Estimates for ideal, clean interfaces

| crystal | method | remark | work of separation [J/m²] |
|---|---|---|---|
| P-6m2 TaN(10-11) on P-6m2 InSe(0001) | ML-r2SCAN+rVV10 | this method failed a lab check: work of separation | 1.99 |
| Cmcm InPO₄(010)/Pmc2₁ InGaN₂(010) [wurtzite (10-10)] | ML-r2SCAN+rVV10 | - | 2.65 |
| P63/mmc Zn(0001) on Pnma Sr2Sn(100) | ML-r2SCAN+rVV10 | this method failed a lab check: work of separation | 1.08 |
| Pm-3m TmAu(110) on Fm-3m Ca(110) | ML-r2SCAN+rVV10 | - | 1.56 |
| Ce(111) on LiYF₄(112) | ML-r2SCAN+rVV10 | this method failed a lab check: a work of adhesion's change between two substrates | 0.81 |
| Fm3̄m Li₃Sb(110)/P4̄m2 AlInP₂(112) [zincblende (110)] | ML-r2SCAN+rVV10 | - | 0.95 |
| Zn(0001) on MgTiO₃(0001) | ML-r2SCAN+rVV10 | this method failed a lab check: a work of adhesion's change between two substrates | 0.71 |
| Fm3̄m Yb(111)/Pm3̄m VIr₃(100) | ML-r2SCAN+rVV10 | - | 3.32 |